NdCdAsO in R-3m was studied in ML-r2SCAN, where its direction-averaged phonon thermal conductivity of the isotopically pure crystal at 300 K from the Boltzmann transport equation with r2SCAN equals 4.0 W m⁻¹ K⁻¹.